{"compound": "Ni₂AsO₄F", "space_group": "C2/c", "method": "ML-DFT-r2SCAN", "hole mass [m_0]": 5.4}
{"compound": "Bi₂Ca₄Te", "space_group": "I4̄2d", "method": "ML-r²SCAN+rVV10", "hole mass [m_0]": 0.40}
{"compound": "Y2SbO5", "space_group": "P21/m", "method": "ML-r²SCAN+rVV10", "hole mass [m_0]": 2.87}
{"compound": "Y₂BaTe₄", "space_group": "Cmcm", "method": "ML-r²SCAN+rVV10", "hole mass [m_0]": 0.60}
{"compound": "Si₁₀H₉ClTa₂O₄", "space_group": "P1̄", "method": "ML-r²SCAN+rVV10", "hole mass [m_0]": 2.56}
{"compound": "PaSr₂Rb₃S₆", "space_group": "C2/m", "method": "ML-r²SCAN+rVV10", "hole mass [m_0]": 3.14}
{"compound": "VMg₂ScN₄", "space_group": "Pmn2₁", "method": "ML-DFT-r2SCAN", "hole mass [m_0]": 2.18}
{"compound": "MoTiKO₄", "space_group": "Cmcm", "method": "ML-r²SCAN+U", "hole mass [m_0]": 3.5}
{"compound": "NpYO₄", "space_group": "C2/m", "method": "ML-DFT-r2SCAN", "hole mass [m_0]": 4.8}
{"compound": "Mg14BaZnO16", "space_group": "P4/nnc", "method": "ML-DFT-r2SCAN", "hole mass [m_0]": 1.27}
{"compound": "Mo₂ScS₄Cl₃", "space_group": "P312", "method": "ML-r²SCAN+rVV10", "hole mass [m_0]": 1.79}
{"compound": "Hf₁₃H₃₂Br₂N₈O₁₄", "space_group": "P1̄", "method": "ML-r²SCAN+rVV10", "hole mass [m_0]": 6.1}